Predictions of a model fitted to DFT for materials that may not exist.

Within ML-r2SCAN+rVV10, tetragonal (XeF₂)(AuF₅) (space group I4/m) is found to have an electron mass (in the ab plane) of 4.6 m_e.
triclinic BaSc₂(SO₃)₄ (space group P1̄) was studied in ML-r2SCAN meta-GGA, where its elastic constant (C33) equals 79 GPa.